Neural-network predictions for real and hypothetical materials:

[ML-r²SCAN+rVV10 with HSE06 band edges] TiO(20-1) contact on KZnF3(110) (remark: this method failed a lab check): electron Schottky barrier = 1.07 eV
[ML-r²SCAN+rVV10 with HSE06 band edges] I4/m Nb5Te4(100) on R-3m Bi2Se3(0001) (remark: this method failed a lab check): electron Schottky barrier = -0.90 eV
[ML-r²SCAN+rVV10 with HSE06 band edges] Bi(01-12) contact on Nd2O3(0001) (remark: this method failed a lab check; 4f levels left out): electron Schottky barrier = 2.49 eV
[ML-r²SCAN+rVV10 with HSE06 band edges] Co2FeGa(100) contact on DyCl3(010) (remark: this method failed a lab check; 4f levels left out): electron Schottky barrier = 0.31 eV
[ML-r²SCAN+rVV10 with HSE06 band edges] Fm-3m Fe3Al(100) on I-42m Cu2CdSnS4(001) (remark: this method failed a lab check): electron Schottky barrier = 0.46 eV
[ML-r²SCAN+rVV10 with HSE06 band edges] Y3Ge4(001) contact on GaGeTe(0001) (remark: this method failed a lab check): electron Schottky barrier = 0.18 eV
[ML-r²SCAN+rVV10 with HSE06 band edges] LaBi(100) contact on TeO3(11-20) (remark: this method failed a lab check): electron Schottky barrier = -0.27 eV
[ML-r²SCAN+rVV10 with HSE06 band edges] PaN(110) contact on Bi2Se3O10(100) (remark: this method failed a lab check): electron Schottky barrier = 1.29 eV
[ML-r²SCAN+rVV10 with HSE06 band edges] P63/mcm Zr5Ge3(0001) on F-43m BAs(100) (remark: this method failed a lab check): electron Schottky barrier = 1.21 eV
[ML-r²SCAN+rVV10 with HSE06 band edges] W2C(010) contact on BaMg2Bi2(0001) (remark: this method failed a lab check): electron Schottky barrier = 0.31 eV
[ML-r²SCAN+rVV10 with HSE06 band edges] Pm-3m AuZn(100) on P-1 HfZrO4(001) [baddeleyite (001)] (remark: this method failed a lab check): electron Schottky barrier = 1.02 eV
[ML-r²SCAN+rVV10 with HSE06 band edges] Pm-3m TiRe(110) on I4/mcm Ba3SiO5(001) (remark: this method failed a lab check): electron Schottky barrier = 2.53 eV
[ML-r²SCAN+rVV10 with HSE06 band edges] C2/m TaAs2(20-1) on Fm-3m K2AuCl6(100) (remark: this method failed a lab check): electron Schottky barrier = 0.40 eV
[ML-r²SCAN+rVV10 with HSE06 band edges] Ru(10-10) contact on cubic C(100) (remark: this method failed a lab check): electron Schottky barrier = 4.31 eV
[ML-r²SCAN+rVV10 with HSE06 band edges] R-3m Y2C(0001) on R-3c FeBO3(0001) (remark: this method failed a lab check): electron Schottky barrier = 0.98 eV
[ML-r²SCAN+rVV10 with HSE06 band edges] Fm-3m NiSi2(111) on R3m InSe(0001) (remark: this method failed a lab check): electron Schottky barrier = -0.11 eV
[ML-r²SCAN+rVV10 with HSE06 band edges] Cr3C2(101) contact on SrSb2O6(10-11) (remark: this method failed a lab check): electron Schottky barrier = 0.51 eV
[ML-r²SCAN+rVV10 with HSE06 band edges] MoB(001) contact on Mg4Nb2O9(0001) (remark: this method failed a lab check): electron Schottky barrier = 2.06 eV
[ML-r²SCAN+rVV10 with HSE06 band edges] TiAl(101) contact on KO(111) (remark: this method failed a lab check): electron Schottky barrier = 3.34 eV
[ML-r²SCAN+rVV10 with HSE06 band edges] Ta2Ni(211) contact on La2Si2O7(001), fit 3 (remark: this method failed a lab check): electron Schottky barrier = 2.65 eV
[ML-r²SCAN+rVV10 with HSE06 band edges] NbGa3(101) contact on YTaO4(010) (remark: this method failed a lab check): electron Schottky barrier = 0.84 eV
[ML-r²SCAN+rVV10 with HSE06 band edges] TiAlN2(001) [rock salt (100)] contact on Ba2Bi2O5(10-1) (remark: this method failed a lab check): electron Schottky barrier = -0.15 eV
[ML-r²SCAN+rVV10 with HSE06 band edges] I4/mcm Fe2B(101) on R-3c RhF3(01-12) (remark: this method failed a lab check): electron Schottky barrier = 1.61 eV
[ML-r²SCAN+rVV10 with HSE06 band edges] Nb3Te(100) contact on Sb2S3(100) (remark: this method failed a lab check): electron Schottky barrier = 0.72 eV
[ML-r²SCAN+rVV10 with HSE06 band edges] ScAs(100) contact on SrSnO3(010) (remark: this method failed a lab check): electron Schottky barrier = 0.13 eV
[ML-r²SCAN+rVV10 with HSE06 band edges] Au(111) contact on LaOS(111) (remark: this method failed a lab check): electron Schottky barrier = 2.03 eV
[ML-r²SCAN+rVV10 with HSE06 band edges] P21/m TaSe3(001) on F-43m HfPdSn(110) (remark: this method failed a lab check): electron Schottky barrier = 0.14 eV
[ML-r²SCAN+rVV10 with HSE06 band edges] Fe2B(101) contact on Sr3V2O8(0001) (remark: this method failed a lab check): electron Schottky barrier = 1.04 eV
[ML-r²SCAN+rVV10 with HSE06 band edges] AlB2-type YSi2(10-10) contact on orthorhombic SrCl2(010), fit 2 (remark: this method failed a lab check): electron Schottky barrier = 3.03 eV
[ML-r²SCAN+rVV10 with HSE06 band edges] ZrRu(110) contact on trigonal Si3N4(10-10) (remark: this method failed a lab check): electron Schottky barrier = 3.74 eV
[ML-r²SCAN+rVV10 with HSE06 band edges] I41md NbAs(001) on F-43m BP(100) (remark: this method failed a lab check): electron Schottky barrier = 1.18 eV
[ML-r²SCAN+rVV10 with HSE06 band edges] AlB2-type YSi2(10-11) contact on Ba4As2O(001) (remark: this method failed a lab check): electron Schottky barrier = 0.37 eV